These calculated values have been blurred a little, so none is exact

An empty O lattice site paired with a vacancy left by a missing O atom at nearest-neighbour distance in α-Al2O3 was studied in approximate HSE06, where its +2/+1 thermodynamic level (from VBM) equals 3.74 eV.